Properties predicted by machine learning for real and hypothetical materials.

[ML-r2SCAN] Li₂Ce₃In₅SnPd (C2/m, #12): resistivity ρ at 300 K = 76 μΩ-cm
[ML-r2SCAN] PdIr (Pm3̄m, #221): resistivity ρ at 300 K = 12.5 μΩ-cm